Surrogate-model predictions

- RbLaS2 (0001) on a Mg2Sn (111) substrate: surrogate r2SCAN+rVV10 interface separation energy 0.2 J/m²